According to ML-r2SCAN, Ca₆TiAlSi₆ (calcium titanium aluminum silicide) (space group P2) has an intraband plasma frequency of 1.51 eV. At the ML-r2SCAN level, LiCuGa2 (space group Fm-3m) shows an intraband plasma frequency of 7.50 eV. According to ML-r2SCAN, LaFeSb (lanthanum iron antimonide) (space group C2/m) has an intraband plasma frequency of 1.45 eV. According to ML-r2SCAN, TaAg₂Au₂F₈ (tantalum silver gold fluoride) (space group P2/c) has an intraband plasma frequency of 2.14 eV. According to ML-r2SCAN, As5ZrTe5 (space group C2/m) has an intraband plasma frequency of 3.41 eV. At the ML-r2SCAN level, CuPd₂Te₂ (copper palladium telluride) (space group Ibam) shows an intraband plasma frequency of 4.10 eV. According to ML-r2SCAN, Na₂PdSb (sodium palladium antimonide) (space group Ama2) has an intraband plasma frequency of 3.46 eV. According to ML-r2SCAN, Tc₄Os₃Al intermetallic (space group C2/m) has an intraband plasma frequency of 4.88 eV. At the ML-r2SCAN level, Y6Mg18Si5Ge3Pt10 (space group P3) shows an intraband plasma frequency of 2.72 eV. At the ML-r2SCAN level, Zn₂₁Pd₄₈W₃Au₈ intermetallic (space group P2₁/m) shows an intraband plasma frequency of 2.85 eV. At the ML-r2SCAN level, Nb₂MnCo₃ intermetallic (space group P4/n) shows an intraband plasma frequency of 2.37 eV. According to ML-r2SCAN, RuNi₃ intermetallic (space group Pm3̄m) has an intraband plasma frequency of 6.07 eV. According to ML-r2SCAN, V₁₀Ge₃Sb₃ (space group P6̄2m) has an intraband plasma frequency of 1.50 eV. At the ML-r2SCAN level, PrMnGe₂ (praseodymium manganese germanide) (space group P2₁/m) shows an intraband plasma frequency of 2.26 eV. According to ML-r2SCAN, Be2Ge4Al3 (space group P3m1) has an intraband plasma frequency of 5.10 eV. According to ML-r2SCAN, Ba2TiVCrNi (space group C222) has an intraband plasma frequency of 2.07 eV.